## Cu1 Te4 in C2
ML-r²SCAN+rVV10 results
estimated bandgap energy: 0.0 eV

## Mg1 O5 Sn2 in Cmcm, Al substitutional on Sn
ML-r²SCAN with HSE06 band edges results
remark: further charges may be stable
(0/1−) acceptor level above the valence band: 1.6 eV

## F1 La2 N1 Te1 in I$\bar{4}$m2
ML-r2SCAN results
high-frequency dielectric constant ε$_{∞}$ (r2SCAN): 6.7

## As4 Se5 Te1 in P2$_{1}$/m
ML-r²SCAN, averaged at 300 K, over all directions results
average hole effective mass: 0.7 m0

## Os1 Pt2 in Immm, (031) slab
ML-r2SCAN results
vacuum work function: 5.6 eV

## Ge1 S3 Sr1 in Pnma, (012) slab
ML-r2SCAN results
surface energy σ: 0.4 J m-2

## La1 Mo2 N7 Y2 in Cmc2$_{1}$
ML-r2SCAN results
estimated bandgap energy: 1.6 eV

## LiNi2ScO4 in Cmmm, (010) surface, from the bulk band edges
ML-HSE06 results
valence band maximum below the vacuum level: 5.8 eV